ML estimates for real and hypothetical materials (not calculations)

[ML-r²SCAN+U and HSE06] Nb3TaYLa3O16 (space group Cmmm, orthorhombic): electronic permittivity = 4.50
[ML-DFT (r2SCAN)] paracelsian-type Ga2SrSi2O8: hole mass = 15.4 m_e
[ML-DFT (r2SCAN)] crystalline ReTiC2 on amorphous ZrO2 with 7 O/nm² between them (remark: a learned potential made the glass; this method failed a lab check): effective work function = 4.14 eV
[ML-DFT (r2SCAN)] MnCoSb (space group F-43m) (remark: without LO-TO splitting): highest zone-center phonon = 243 cm⁻¹